# A fitted model's guesses for known or invented materials (not simulated directly)

- amorphous Hf0.68La0.24Y0.08OxNy (N/(N+O) = 0.43): ML-r2SCAN+rVV10 (remark: a learned potential made the glass) formation energy relative to the pure elements -2.85 eV atom⁻¹
- amorphous Al55Ta23Mg22 oxide: ML-r2SCAN+rVV10 (remark: a learned potential made the glass) formation energy relative to the pure elements -3.12 eV atom⁻¹
- amorphous Hf69Cu21Al10 oxide: ML-r2SCAN+rVV10 (remark: a learned potential made the glass) formation energy relative to the pure elements -3.32 eV atom⁻¹
- amorphous Ag7Al28In16Se49: ML-r2SCAN+rVV10 (remark: a learned potential made the glass) formation energy relative to the pure elements -0.74 eV atom⁻¹
- amorphous Si0.72Ta0.28O2.14: ML-r2SCAN+rVV10 (remark: a learned potential made the glass) formation energy relative to the pure elements -2.97 eV atom⁻¹
- amorphous Al0.56Hf0.38Lu0.06O1.69: ML-r2SCAN+rVV10 (remark: a learned potential made the glass) formation energy relative to the pure elements -3.47 eV atom⁻¹
- amorphous Si78Cr14Ca8 oxide: ML-r2SCAN+rVV10 (remark: a learned potential made the glass) formation energy relative to the pure elements -2.90 eV atom⁻¹
- amorphous Si0.7Ti0.18Ta0.12O2.06: ML-r2SCAN+rVV10 (remark: a learned potential made the glass) formation energy relative to the pure elements -3.02 eV atom⁻¹
- amorphous Sn75Zn15Se10 oxide: ML-r2SCAN+rVV10 (remark: a learned potential made the glass) formation energy relative to the pure elements -1.69 eV atom⁻¹
- amorphous Ni80Ca20 oxynitride with 5% N: ML-r2SCAN+rVV10 (remark: a learned potential made the glass) formation energy relative to the pure elements -1.59 eV atom⁻¹
- amorphous Al62Zr38 oxynitride with 30% N: ML-r2SCAN+rVV10 (remark: a learned potential made the glass) formation energy relative to the pure elements -2.76 eV atom⁻¹
- amorphous WOxNy (N/(N+O) = 0.2): ML-r2SCAN+rVV10 (remark: a learned potential made the glass) formation energy relative to the pure elements -1.99 eV atom⁻¹
- amorphous Ge0.6Te0.4: ML-r2SCAN+rVV10 (remark: a learned potential made the glass) formation energy relative to the pure elements 0.11 eV atom⁻¹
- amorphous Al0.55La0.3Ba0.15O1.425: ML-r2SCAN+rVV10 (remark: a learned potential made the glass) formation energy relative to the pure elements -3.39 eV atom⁻¹
- amorphous Ta0.43Hf0.38Lu0.19O2.12: ML-r2SCAN+rVV10 (remark: a learned potential made the glass) formation energy relative to the pure elements -3.43 eV atom⁻¹
- amorphous Si0.94Hf0.06O2: ML-r2SCAN+rVV10 (remark: a learned potential made the glass) formation energy relative to the pure elements -3.01 eV atom⁻¹